1. hexagonal BaGeSi3O9 in P-6c2, #188, Tm_Ba defect, at the defect's most favorable μ limit: ML-r2SCAN with HSE06 band edges (remark: further charges may be stable) defect formation energy with EF halfway between the VBM and CBM 2.0 eV